* AlN(000-1) with a TiIr overlayer: ML-r²SCAN with HSE06 band edges (remark: this method failed a lab check) φ<sub>Bn</sub> 2.3 eV
* hexagonal BGe<sub>2</sub>Ir<sub>6</sub> [P-62m, no. 189]: ML-r²SCAN formation energy -0.1 eV/atom
* β-Ga<sub>2</sub>O<sub>3</sub>(010) with a Ti<sub>5</sub>Ge<sub>3</sub> overlayer: ML-r²SCAN with HSE06 band edges (remark: this method failed a lab check) φ<sub>Bn</sub> 0.2 eV
* hexagonal NbNiP [P-62m, no. 189], V<sub>P</sub><sup>×</sup>, P-rich: ML-r²SCAN ΔE<sub>f</sub> 3.0 eV
* a-Ge<sub>0.78</sub>Zn<sub>0.11</sub>Si<sub>0.11</sub>O<sub>1.89</sub>: ML-r²SCAN (remark: a learned potential made the glass) ε<sub>s</sub> 6.2
* monoclinic CaCoSe<sub>6</sub>Te [C2, no. 5]: ML-HSE ε<sub>inf</sub> 11
* Sr4CoIr3S12 [P-1], neutral S vacancy, S-rich: ML-r²SCAN ΔE<sub>f</sub> 0.9 eV
* W alloyed with As (T = 500 K): ML-r²SCAN grain boundary segregation free energy -1.9 eV
* orthorhombic AgCaGa<sub>3</sub> [Cmcm, no. 63]: ML-r²SCAN formation energy -0.4 eV/atom
* tetragonal XeIF<sub>7</sub>(112)/cubic BaGeO<sub>3</sub>(110) heterojunction: ML-r²SCAN+rVV10 with HSE06 band edges VBM of XeIF<sub>7</sub> relative to BaGeO<sub>3</sub> -1.6 eV
* a-Ti<sub>0.63</sub>Pb<sub>0.37</sub>O<sub>1.63</sub>: ML-r²SCAN+rVV10 (remark: a learned potential made the glass) elastic modulus 66 GPa
* orthorhombic LiNaSe [Pnma, no. 62]: ML-r²SCAN K<sub>0</sub> 33 GPa
* tetragonal Ni<sub>7</sub>Rh<sub>19</sub>Ta<sub>11</sub> [P4/mmm, no. 123]: ML-r²SCAN shear elastic modulus 119 GPa
* tetragonal Ac<sub>3</sub>FN<sub>4</sub>Si [I4/mcm, no. 140], (112)-oriented surface: ML-r²SCAN γ<sub>surf</sub> 1.1 J/m²
* a-La<sub>0.42</sub>Y<sub>0.41</sub>Ta<sub>0.17</sub>O<sub>1.67</sub>: ML-r²SCAN+rVV10 (remark: a learned potential made the glass) ΔE<sub>form</sub> -3.7 eV/atom
* Ga<sub>0.5625</sub>In<sub>0.4375</sub>As–Al<sub>0.1875</sub>Ga<sub>0.8125</sub>As<sub>0.9375</sub>Sb<sub>0.0625</sub> heterointerface on a (001) Al<sub>0.9375</sub>Ga<sub>0.0625</sub>As substrate: ML-HSE06 + SOC (remark: this method failed a lab check) CBM of Al<sub>0.1875</sub>Ga<sub>0.8125</sub>As<sub>0.9375</sub>Sb<sub>0.0625</sub> relative to In<sub>0.4375</sub>Ga<sub>0.5625</sub>As 0.4 eV